Estimates for ideal, clean interfaces

{"formula": "Fm-3m Ca(111) on Fd-3m ZrW2(111)", "xc": "surrogate r2SCAN+rVV10", "separation work [J/m²]": 2.4}